Machine-learning estimates, not calculations

compound  theory  remark  work per unit area to separate the interface into two free surfaces [J/m²]
ZnAl2Se4(001)/Si3Ge(110) [diamond structure (100)]  surrogate r2SCAN+rVV10  -  1.8
Ti2GaC(0001)/BaZnOS(011)  surrogate r2SCAN+rVV10  this method failed a lab check: work of separation  1.8
Fm-3m CoSi2(111) on P-3m1 Ba5Ta4O15(0001)  surrogate r2SCAN+rVV10  this method failed a lab check: work of separation  0.6
Sn(110)/c-BN(110)  surrogate r2SCAN+rVV10  this method failed a lab check: work of separation  0.4
P6/mmm LaGa2(0001) on Pm-3n Nb3Au(111)  surrogate r2SCAN+rVV10  -  4
MgB2(0001)/Rb2PtC2(11-20)  surrogate r2SCAN+rVV10  this method failed a lab check: work of separation  1.3
KErS2(0001)/CsICl2(10-11)  surrogate r2SCAN+rVV10  -  0.5
ScGe2(010)/WN(10-12)  surrogate r2SCAN+rVV10  -  3.8
SrSi6N8(010)/TlF(100)  surrogate r2SCAN+rVV10  -  0.4
P6422 TaSi2(0001) on Pm-3m YB6(110)  surrogate r2SCAN+rVV10  -  3.1
Pm-3m HoHg(100) on Fm-3m NbC(100)  surrogate r2SCAN+rVV10  -  2.8
Cmcm CrB(021) on Fm-3m LaN(100)  surrogate r2SCAN+rVV10  this method failed a lab check: work of separation  3.5